Surrogate-model predictions

With estimated r2SCAN+rVV10, we obtain for W(110) (Im3̄m)/TeO₃(112̄0) (R3̄c) (remark: this method failed a lab check: work of separation) an interfacial work of separation of 6 J/m².
Calculations on BeO(0001)B (P6₃mc)/BaI₂(001) (Pnma) with estimated r2SCAN+rVV10 yield an interfacial work of separation of 0.8 J/m².
With estimated r2SCAN+rVV10, we obtain for Zr₃AlN(021) (Cmcm)/Ho(101̄1) (P6₃/mmc) an interfacial work of separation of 3.1 J/m².
With estimated r2SCAN+rVV10, we obtain for IrO₂(101) (P4₂/mnm)/HgPo(100) (Fm3̄m) an interfacial work of separation of 1.2 J/m².
With estimated r2SCAN+rVV10, we obtain for Sr(111) on CaTiO3(100) (orthorhombic perovskite structure) (remark: this method failed a lab check: a work of adhesion's change between two substrates) an interfacial work of separation of 1.2 J/m².
With estimated r2SCAN+rVV10, we obtain for Rh(110) (Fm3̄m)/LaInO₃(110) (Pnma) (remark: this method failed a lab check: work of separation) an interfacial work of separation of 1.9 J/m².
Calculations on CuAl(101̄) (C2/m)/LuMg(110) (Pm3̄m) with estimated r2SCAN+rVV10 yield an interfacial work of separation of 2.7 J/m².
With estimated r2SCAN+rVV10, we obtain for Ba₃P₄(010) (Fdd2)/KPrO₂(101̄4) (R3̄m) an interfacial work of separation of 0.4 J/m².
Calculations on Al(100) (Fm3̄m)/Ta₂Si(211) (I4/mcm) with estimated r2SCAN+rVV10 yield an interfacial work of separation of 3.3 J/m².
Calculations on Nb(110) (Im3̄m)/Sb₂Te₂Se(0001) (R3̄m) with estimated r2SCAN+rVV10 (remark: this method failed a lab check: work of separation) yield an interfacial work of separation of 2.1 J/m².
Calculations on ThNi₂(101̄1) (P6/mmm)/TiSe₂(0001) (P3̄m1) with estimated r2SCAN+rVV10 yield an interfacial work of separation of 1.7 J/m².
Calculations on Pt₆Si₅(001) (P2₁/m)/Nb₃Au(111) (Pm3̄n) with estimated r2SCAN+rVV10 yield an interfacial work of separation of 4.8 J/m².
With estimated r2SCAN+rVV10, we obtain for Fdd2 Au2O3(010) on Pnma K2SO4(001) an interfacial work of separation of 0.7 J/m².
With estimated r2SCAN+rVV10, we obtain for HfMo₂(110) (Fd3̄m)/TaRu(101) (P4/mmm) an interfacial work of separation of 5 J/m².
With estimated r2SCAN+rVV10, we obtain for InBi(001) (P4/nmm)/ThN(100) (Fm3̄m) an interfacial work of separation of 1.2 J/m².
Calculations on WSi₂(110) (I4/mmm)/LaZn(110) (Pm3̄m) with estimated r2SCAN+rVV10 yield an interfacial work of separation of 2.9 J/m².
Calculations on P4/mbm Hf3Ge2(110) on P42/mnm RuIn3(101) with estimated r2SCAN+rVV10 (remark: this method failed a lab check: work of separation) yield an interfacial work of separation of 3.1 J/m².
Calculations on LaTe(100) (Fm3̄m)/Te₂SO₇(010) (Pmn2₁) with estimated r2SCAN+rVV10 (remark: this method failed a lab check: work of separation) yield an interfacial work of separation of 0.6 J/m².
Calculations on BAsO₄(100) (I4̄)/ScVO₄(101) (I4₁/amd) with estimated r2SCAN+rVV10 yield an interfacial work of separation of 0.6 J/m².
Calculations on TmIn₃(100) (Pm3̄m)/Co₂FeSi(100) (Fm3̄m) with estimated r2SCAN+rVV10 yield an interfacial work of separation of 3.2 J/m².
With estimated r2SCAN+rVV10, we obtain for CaCl₂(110) (Pnnm)/GaSb(110) (F4̄3m) an interfacial work of separation of 0.3 J/m².
With estimated r2SCAN+rVV10, we obtain for ZrSi(010) (Cmcm)/SiO₂(001) (P4₁2₁2) (remark: this method failed a lab check: work of separation) an interfacial work of separation of 1.4 J/m².
With estimated r2SCAN+rVV10, we obtain for TbHg(100) (Pm3̄m)/TaN(101̄0) (P6̄m2) an interfacial work of separation of 2.9 J/m².
With estimated r2SCAN+rVV10, we obtain for Ir(111) (Fm3̄m)/MgAl₂C₂(0001) (P3̄m1) (remark: this method failed a lab check: work of separation) an interfacial work of separation of 3.1 J/m².